Surrogate-model predictions for real and hypothetical materials:

| Formula | Symmetry | Method | Remark | Lower limit of lattice thermal conductivity [W/m·K] |
|---|---|---|---|---|
| trigonal Pt<sub>2</sub>MgAlSi<sub>2</sub> | P-3m1, trigonal | ML-DFT (r2SCAN) | probably metallic, and in good metals electrons carry most of the heat | 0.87 |